Machine-learning estimates for real and hypothetical materials (not calculations):

Within ML-r2SCAN+rVV10, Lu₂SbTe (P6₃/mmc) is found to have a root mean square (RMS) electron velocity on the Fermi surface of 6.1 ×10⁵ m/s. Within ML-r2SCAN, Sc2IrRh (Fm-3m) is found to have a root mean square (RMS) electron velocity on the Fermi surface of 6.0 ×10⁵ m/s. Al₈Ge₂Pt₁₃Rh₅ (P4/mmm) was studied in ML-r2SCAN, where its root mean square (RMS) electron velocity on the Fermi surface equals 3.7 ×10⁵ m/s. Within ML-r2SCAN, LaNiAuSi₂ (I4̄m2) is found to have a root mean square (RMS) electron velocity on the Fermi surface of 6.4 ×10⁵ m/s.